Neural-network predictions for real and hypothetical materials

Q: What does an ML model of the study of adsorption in HSE06 (starting from r2SCAN's structures) give for the (10-11) facet of HfIrSi (hafnium iridium silicide) (No. 189)?
A: The hybrid-DFT (HSE06) adsorption energy for *H is -1.00 eV.

Task: estimate the ML model of the study of adsorption in HSE06+D4 (starting from r2SCAN's structures) result for the (10-2) surface of Zr32Bi21Ru3 (C2/m).
Answer: chlorine adsorption energy E_ads at the HSE06-D4 level -2.90 eV

Task: estimate the ML-BEEF-vdW, on RPBE's structures result for the (100) surface of ZrPd4In (F-43m).
Answer: energy of adsorption Ead of nitrogen at the BEEF-vdW level 0.02 eV

Task: estimate the ML-RPBE result for the (130) facet of BaYCuS₃ (barium yttrium copper sulfide) (No. 63).
Answer: ΔE_CO* (RPBE) -0.42 eV

Q: What does an ML model of the study of adsorption in HSE06+D4 (starting from r2SCAN's structures) give for a Ta₂SiC(0001) slab (No. 194)?
A: The E_ads of OH (HSE06+D4) is -2.21 eV.

Q: What does ML-r²SCAN give for a rutile tellurium dioxide(201) slab?
A: The r²SCAN adsorption energy of H is -0.22 eV.

Q: What does ML-RPBE give for a KBeGe₉As₅(01-12) slab (No. 146)?
A: The RPBE-calculated hydrogen adsorption energy ΔE_H* is -0.25 eV.

Q: What does ML-RPBE give for a SrGe₇P₁₂(0001) slab (No. 148)?
A: The ΔE_COOH* (RPBE) is -0.34 eV.

Q: What does an ML model of the study of adsorption in HSE06 (starting from r2SCAN's structures) give for an intermetallic MnNi₄Cu₃(112) slab (No. 139)?
A: The hybrid-DFT (HSE06) adsorption energy for *Cl is -1.52 eV.

Q: What does ML-RPBE give for an intermetallic Rh₂IrZn(103) slab (No. 123)?
A: The RPBE-calculated hydrogen adsorption energy ΔE_H* is -0.43 eV.

Q: What does ML-RPBE give for the (101) facet of PbZn₂AuSe₂ (lead zinc gold selenide) (No. 44)?
A: The RPBE-calculated hydrogen adsorption energy ΔE_H* is 0.26 eV.

Task: estimate the ML-RPBE result for the (110) surface of CaZrCu2 (P4/mmm).
Answer: RPBE-calculated hydrogen adsorption energy ΔE_H* -0.70 eV

Q: What does an ML model of the study of adsorption in HSE06+D4 (starting from r2SCAN's structures) give for the (001) surface of ZrRh3 (Cmcm)?
A: The chlorine adsorption energy E_ads at the HSE06-D4 level is -2.09 eV.

Task: estimate the ML-r²SCAN result for an intermetallic UGa(101) slab (No. 57).
Answer: H₂O adsorption energy (r2SCAN) -0.65 eV

Task: estimate the ML model of the study of adsorption in HSE06 (starting from r2SCAN's structures) result for the (100) surface of SrYInO4 (Pca21).
Answer: hybrid-DFT (HSE06) adsorption energy for *F 0.53 eV

Q: What does an ML model of the study of adsorption in HSE06+D4 (starting from r2SCAN's structures) give for the (10-14) facet of zinc metatitanate (ZnTiO₃) (No. 167)?
A: The sulfur adsorption energy E_ads at the HSE06-D4 level is 0.79 eV.

Q: What does an ML model of the study of adsorption in HSE06 (starting from r2SCAN+rVV10's structures) give for an Ag₂HgGeS₄(110) slab (No. 82)?
A: The hybrid-DFT (HSE06) adsorption energy for *O is 2.15 eV.

Task: estimate the ML-RPBE result for the (311) surface of Ti6NiZn (Fm-3m).
Answer: RPBE-calculated hydrogen adsorption energy ΔE_H* -0.98 eV

Task: estimate the ML model of the study of adsorption in HSE06+D4 (starting from r2SCAN's structures) result for a MnCr₄As₃S(71-1) slab (No. 12).
Answer: hydrogen adsorption energy E_ads at the HSE06-D4 level -0.14 eV

Task: estimate the ML model of the study of adsorption in HSE06 (starting from r2SCAN's structures) result for a Ga₇FeSb₂Au₇O₁₈(01-12) slab (No. 166).
Answer: ΔE_ads(OH) at the HSE06 level 0.74 eV

Task: estimate the ML-RPBE result for the (10-10) facet of Y₆ZnTe₂ (yttrium zinc telluride) (No. 189).
Answer: RPBE-calculated hydrogen adsorption energy ΔE_H* -1.06 eV

Task: estimate the ML model of the study of adsorption in HSE06+D4 (starting from r2SCAN's structures) result for the (100) surface of Sr3InAs3 (Pnma).
Answer: E_ads of CO (HSE06+D4) -0.49 eV

Q: What does ML-r²SCAN give for the (110) facet of Li₄Sc₃Te₄ (lithium scandium telluride) (No. 71)?
A: The r²SCAN adsorption energy of O is -2.71 eV.

Task: estimate the ML model of the study of adsorption in HSE06 (starting from r2SCAN+rVV10's structures) result for the (012) surface of Cs6Th3ReI3Br18 (P21).
Answer: hybrid-DFT (HSE06) adsorption energy for *H -0.02 eV